Learned estimates of DFT results for possibly hypothetical materials.

formula	space group	system	functional	remark	result
monoclinic MnB₁₂H₁₂	C2/m	-	ML-r2SCAN	-	ε(0) 4.3
jarosite-type RbFe₃(SeO₄)₂(OH)₆	-	-	ML-r2SCAN+U and HSE06	-	optical permittivity ε_opt 3.2
hexagonal HfScSn	P-62m	-	ML-r2SCAN	-	rigidity modulus 51 GPa
Pnma Ca2Ge(011) on I-42d CuGaSe2(101)	-	-	ML-r2SCAN+rVV10	this method failed a lab check	work per unit area to separate the interface into two free surfaces 1.5 J m-2
orthorhombic ScInTe₃	Cmc2₁	Hg substituting for In, in the growth that favours it most	ML-r2SCAN+rVV10 with HSE06 band edges	further charges may be stable	formation energy with the Fermi level at midgap 0.1 eV
FeScGaAlN4	P21	(110) surface	ML-r2SCAN+rVV10	-	surface energy σ 2.0 J m-2
YZrAl6	P4/mmm	(001) surface	ML-r2SCAN	-	surface energy σ 1.4 J m-2
double perovskite Ba₂GdRuO₆	-	(100) face	ML-r2SCAN	-	surface energy σ 1.1 J m-2
trigonal barium metaniobate (BaNb₂O₆)	P-31m	-	ML-r2SCAN	-	optical permittivity ε_opt 4.0
tetragonal La₄SbSeS₂	I4mm	-	ML-r2SCAN+rVV10	-	unscreened plasma frequency 3.6 eV
crystalline Pb₃Pt deposited on a-Al₂O₃, with 4.5 interfacial O atoms per nm²	-	-	ML-r2SCAN	a learned potential made the glass; this method failed a lab check	effective metal work function 5.0 eV
In₀.₅₆₂₅Al₀.₀₆₂₅Ga₀.₃₇₅As–GaAs₁₋ₓPₓ (x = 0.25) heterointerface, coherently strained to (001)-oriented InP	-	-	ML-HSE06+SOC	this method failed a lab check	CBO (second layer − the first layer) 0.3 eV
Pt₂Sn₃ on top of InGaAs₂(110)	-	-	ML-r2SCAN	-	interfacial energy 0.7 J m-2
In0.75Ga0.25As0.8125Sb0.1875/In0.3125Al0.625Ga0.0625Sb on InP(001)	-	-	ML-HSE06+SOC	this method failed a lab check	CBO (second layer − the first layer) 0.9 eV
amorphous Si63Ta31Sc6 oxide	-	-	ML-r2SCAN	a learned potential made the glass	energy of formation (E_form) -3.0 eV per atom
AlₓGa₁₋ₓSb (x = 0.1875)–CdSe heterointerface, coherently strained to (001)-oriented ZnTe	-	-	ML-HSE06+SOC	this method failed a lab check	CBO (second layer − the first layer) -0.9 eV